Learned estimates of DFT results for known or invented materials (not simulated directly):

ML-r2SCAN+rVV10 run on LaYNi2Te5 (C2) finished: modulus of elasticity in shear = 21.6 GPa
ML-r2SCAN on a learned potential's paths run on Ti5Si2N8 (P-4m2, No. 115), Si vacancy diffusion, path: the easiest finished: migration barrier Em = 2.60 eV
ML-r²SCAN run on LaCoRuB2 (I-4m2, No. 119) finished: bulk modulus B0 = 127 GPa
ML-r²SCAN run on Ba4PdIr2O9 (P1, No. 1) finished: conduction-band effective mass = 14.3 m₀
ML-HSE06 with spin–orbit coupling run on interface of In0.5625Al0.4375As0.4375P0.5625 with In0.3125Al0.5Ga0.1875P, strained to GaAs0.625P0.375 (110) (remark: this method failed a lab check) finished: hole barrier from In0.5625Al0.4375As0.4375P0.5625 into In0.3125Al0.5Ga0.1875P = 0.49 eV
ML-r2SCAN with hybrid band edges run on amorphous Tm0.9Ta0.1O1.6/4H-SiC (remark: a learned potential made the glass; this method failed a lab check; 4f levels left out) finished: electron barrier height = 0.21 eV
ML-r²SCAN run on SrHgSiSe4 (Ama2), neutral Se vacancy, Se-rich finished: defect formation energy = 1.69 eV
ML-HSE06 with spin–orbit coupling run on interface of Al0.0625Ga0.9375As with Ge, strained to Si0.25Ge0.75 (001) (remark: this method failed a lab check) finished: electron barrier from Al0.0625Ga0.9375As into Ge = 0.01 eV
ML-r2SCAN+rVV10 with HSE06 band edges run on Y7As3Se6 (R-3, No. 148), La substitutional on As, in the growth that favours it most (remark: further charges may be stable) finished: E_form (EF at midgap) = 2.03 eV
ML-r2SCAN+rVV10 run on a-Si0.91Al0.05Ca0.04O1.41N0.35 (remark: a learned potential made the glass) finished: formation energy = -2.54 eV per atom
ML-r2SCAN with HSE06 band edges run on RbNa2BO3 (Pmmn, No. 59), Na vacancy (remark: further charges may be stable) finished: acceptor ionization energy (0/1-) = 1.48 eV
ML-r2SCAN+rVV10 run on I4/mmm Rb2HgO2(001) on P-3m1 Sm2O2S(01-11) (remark: this method failed a lab check) finished: interface separation energy = 0.35 J m-2